Properties predicted by machine learning for real and hypothetical materials (not calculations):

Q: What does ML-DFT (r2SCAN) give for amorphous SiO2/HfO2 with an oxide layer of Te (remark: a learned potential made the glass; this method failed a lab check; the HfO2 is largely crystalline)?
A: The threshold voltage shift is -0.913 V.

Task: estimate the ML-hybrid DFT (HSE06) result for the (010) monoclinic MoSmO4Cl surface (P21/c) (from the bulk band edges) (remark: 4f levels left out).
Answer: VBM depth below vacuum 8.73 eV

Task: estimate the ML-DFT (r2SCAN) result for the (110) orthorhombic Al9Ac2 surface (Cmcm).
Answer: vacuum work function 3.58 eV

Q: What does ML-r2SCAN with HSE06's shift give for a-Si–Zr–O–N (35.8 at.% Si, 2.3 at.% Zr, 33.4 at.% O and 28.5 at.% N) (remark: a learned potential made the glass; this method failed a lab check)?
A: The predicted E_g (Tauc) is 4.05 eV.

Q: What does ML-DFT (r2SCAN) give for the (100) tetragonal SnGa2Te4 surface (I-4)?
A: The surface energy is 0.19 J/m2.

Q: What does ML-DFT (r2SCAN) give for CrRhO (I4cm) (remark: without LO-TO splitting)?
A: The ω_max(Γ) is 538 cm^-1.

Q: What does ML-r2SCAN with HSE06's shift give for a-Sc–La–Hf–O (16.5 at.% Sc, 13.4 at.% La, 8.4 at.% Hf and 61.7 at.% O) (remark: a learned potential made the glass; this method failed a lab check)?
A: The predicted E_g (Tauc) is 5.35 eV.

Task: estimate the ML-r2SCAN+rVV10 result for the GaSe(0001) [P63/mmc]/cubic ZnSe2(100) interface (remark: this method failed a lab check).
Answer: work per unit area to separate the interface into two free surfaces 0.25 J/m2

Q: What does ML-DFT (r2SCAN) give for the (310) surface of Ba2InTaO6 (I4/m)?
A: The surface energy is 1.32 J/m2.

Task: estimate the ML-r2SCAN with HSE06's shift result for a-Al–Sr–Si–O (16.6 at.% Al, 16.2 at.% Sr, 8.7 at.% Si and 58.5 at.% O) (remark: a learned potential made the glass; this method failed a lab check).
Answer: predicted E_g (Tauc) 5.53 eV

Q: What does ML-r2SCAN+rVV10 give for the (210) cubic ordered MgTe0.25Se0.75 surface (P-43m) (from the bulk band edges)?
A: The VBM depth below vacuum is 6.43 eV.

Task: estimate the ML-r2SCAN with HSE06's shift result for a-Hf–La–O–N (33.6 at.% Hf, 2.1 at.% La, 52.1 at.% O and 12.2 at.% N) (remark: a learned potential made the glass; this method failed a lab check).
Answer: predicted E_g (Tauc) 3.97 eV